# Properties predicted by machine learning for possibly hypothetical materials (not simulated directly)

We ran ML-r2SCAN on amorphous Al65Ge35 oxide (remark: a learned potential made the glass) and found that its E_form is -2.7 eV atom⁻¹. When Nb4Ni3As8Pt (P-3m1) is calculated with ML-r2SCAN, the Drude plasma frequency is 3.1 eV.